These notes report only estimates from a machine-learned model of what the named methods would give, not calculations or measurements. Some random noise has been added.

Here the dopant segregation energy (positive if the dopant prefers the semiconductor interior to every interface site) for interstitial W at the interface between VH2 (relaxed from COD 1538936) and Si(001) (remark: an idealized interface) is given by surrogate r2SCAN as -2.7 eV.
If surrogate r2SCAN is used for Bi(0001) bonded to tungsten carbide-type TaN(10-10) with 8.9e14 atoms/cm² of O in between (remark: not checked against measurements), the resulting relaxed adhesion energy (work per area to split the interface, minimized over which surface keeps the impurity) is about 0.6 J/m2.
For TiN(001) in contact with PtSi(011) (MnP structure) across an interface containing 3.4e14 atoms/cm² of C (remark: this method has passed no lab check, and failed one on pairs that react), the relaxed film-substrate work of separation at the surrogate r2SCAN+rVV10 level of theory is about 1.7 J/m2.
With exchange and correlation described by surrogate r2SCAN, the dopant segregation energy (positive if the dopant prefers the semiconductor interior to every interface site) for one Ti atom in an interstitial position at the plane of contact between TaRh3 and Ge(110) (remark: an idealized interface) is about -3.1 eV.
Surrogate HSE06 | a complex of Ag occupying one Ge site and Sn at a site normally held by Ge at nearest-neighbour separation in Ge (Fd-3m) | neutral complex binding energy | 0.20 eV
The entry for a pair of adjacent defects in SiGe comprising Pd at an interstitial site and substitutional Na on the Si site (remark: all defects neutral) records the surrogate HSE06 pair binding energy as 2.2 eV.
As for a defect pair in BAs with substitutional Ge on the B site next to an extra H atom between lattice sites, the pair binding energy (neutral charge states, negative if unbound) with surrogate HSE06 comes out at 0.58 eV.
Surrogate r2SCAN interface segregation energy (referenced to the dopant inside the semiconductor, negative if the best interface site attracts it) for Sb on a host lattice site at the Si(111) face beneath a layer of TiAl2 (remark: an idealized interface): -0.39 eV.
